These calculated values have been blurred a little, so none is exact.

With exchange and correlation described by approximate HSE06, the binding energy (positive if they attract) (between neutral defects) for the complex formed by interstitial gallium and phosphorus at the nitrogen position in wurtzite GaN is about 1.1 eV.
Approximate HSE06 puts the binding energy (positive if they attract) (between neutral defects) for the complex formed by a hydrogen interstitial and magnesium at the hafnium position in HfZrO$_{4}$ (Pc, an ordered alloy) (remark: the host may rearrange around Mg_Hf(0)) at 4.3 eV.
Note that the approximate HSE06 binding energy (positive if they attract) (between neutral defects) for the complex formed by phosphorus on a lattice site and gallium on a lattice site in diamond cubic Si is about 2.0 eV.
Estimated binding energy (positive if they attract) (between neutral defects) for Mg on Al's site next to Mg on Al's site in wurtzite AlN (P63mc) (approximate HSE06): about 0.21 eV.
The approximate HSE06 value of the binding energy (positive if they attract) (between neutral defects) for the complex formed by zirconium at the gallium position and silicon at the gallium position in beta-Ga$_{2}$O$_{3}$ (C2/m) is 0.19 eV.
Turning to the complex formed by the gallium vacancy and cadmium at the gallium position in cubic GaP (remark: Cd_Ga–v_Ga(0) can rearrange into a lower defect; the host may rearrange around Cd_Ga–v_Ga(0); Cd_Ga–v_Ga can rearrange into a lower defect; v_Ga can rearrange into a lower defect), the approximate HSE06 binding energy (positive if they attract) (between neutral defects) amounts to about 2.2 eV.
The value we adopt for the approximate HSE06 binding energy (positive if they attract) (between neutral defects) of Mg on B's site next to Mg on B's site in h-BN (P63/mmc) (remark: Mg_B–Mg_B can rearrange into a lower defect) is about 2.98 eV.
In approximate HSE06, the binding energy (positive if they attract) (between neutral defects) associated with the complex formed by tellurium at the arsenic position and beryllium at the aluminum position in zinc-blende AlAs (F-43m) is about 2.69 eV.
The approximate HSE06 value of the binding energy (positive if they attract) (between neutral defects) for the complex formed by a hydrogen interstitial and hafnium at the aluminum position in theta-Al$_{2}$O$_{3}$ (C2/m) is 3.28 eV.
The binding energy (positive if they attract) (between neutral defects) that approximate HSE06 assigns to C on P's site next to O on P's site in zinc-blende InP (F-43m) is 1.95 eV.
When the complex formed by nitrogen at the oxygen position and indium at the gallium position in beta-Ga$_{2}$O$_{3}$ is treated with approximate HSE06, the binding energy (positive if they attract) (between neutral defects) is about 0.24 eV.
In approximate HSE06, the binding energy (positive if they attract) (between neutral defects) associated with the complex formed by yttrium at the zirconium position and fluorine at the oxygen position in monoclinic ZrO$_{2}$ (P2$_{1}$/c) is 4.73 eV.
The approximate HSE06 number for the binding energy (positive if they attract) (between neutral defects) of the complex formed by germanium at the aluminum position and boron at the aluminum position in wurtzite AlN is about 0.24 eV.
For reference, the approximate HSE06 binding energy (positive if they attract) (between neutral defects) for the complex formed by a lithium interstitial and gallium at the silicon position in alpha-quartz SiO$_{2}$ (remark: Ga_Si–Li_i can rearrange into a lower defect) is about 7.28 eV.
The entry for Li on Zn's site next to S on O's site in wurtzite ZnO (P63mc) (remark: a level of Li_Zn(0) may be missing; Li_Zn probably holds its hole too weakly here) records the approximate HSE06 binding energy (positive if they attract) (between neutral defects) as about 0.7 eV.
